| formula | space group | functional | electronic dipole polarizability [Å³ per formula unit] |
|---|---|---|---|
| In2ZnO4 | Fd-3m | ML-HSE06 | 10.4 |
| Zr3PdCa4O12 | P-1 | ML-HSE06 | 32.5 |
| Li6AsS5I | Cc | ML-HSE06 | 30.9 |
| InZr2YK2F12 | P-31c | ML-HSE06 | 24.4 |